formula & space group & method & reflectance (650 nm) [%] \\
\hline
Zr8Zn4Cu3Ir & Cmme, orthorhombic & ML-r2SCAN meta-GGA & 57.9 \\
TaPd6O & P4/mmm, tetragonal & ML-r2SCAN meta-GGA & 57.0 \\
Sn3TeS2 & Immm & ML-r2SCAN+rVV10 & 60.7 \\
Ti4CrIn3 & P4/mmm, tetragonal & ML-r2SCAN meta-GGA & 51.4 \\